Estimates, from a fitted model

For each compound: ML-estimated volume per atom [Å³/atom]; ML-estimated characteristic Debye temperature [K]
HoCoSb = 20.0 275
Tm$_2$ZnSe$_4$ = 26.0 223
Cs$_2$MnS$_4$ = 32.4 155
CsNdP$_2$H$_2$CO$_7$ = 14.17 301
YH$_5$Se$_2$S$_8$ = 19.11 211
Na5Ag2N2I3O13 = 15.16 232
SbH4Cl (space group P63mc) = 16.87 178
La$_2$Tm$_2$MnNiO$_9$ = 12.47 409
Hf$_9$SnGe$_3$SeO$_{28}$ = 11.43 450
BaSSe$_2$O$_8$ = 15.30 240
Cs3Tm2Ag4Br13 = 33.0 118
DySbPd = 22.9 266
Ca$_2$HoPO$_6$ = 12.35 526
Ag$_3$AuCl$_6$ = 23.8 141
Nb3CoAs = 15.83 348
Cs$_2$Sn$_{0.98}$Te$_{0.02}$Cl$_6$ = 31.0 130
CsH$_4$CrOCl$_3$ = 18.67 192
Mo$_6$SiBr$_{14}$ = 28.5 139
ZnSi$_2$H$_6$C$_4$Cl$_2$ = 13.92 274
H$_3$C$_6$Te$_2$S$_2$N$_3$Br = 16.71 191
Cu$_4$Pd$_3$F$_{20}$ = 11.91 293
Er4InS2 = 23.9 242
La3Ni13B2 = 13.62 367
Ti$_3$ZnN$_3$O$_3$ = 10.71 583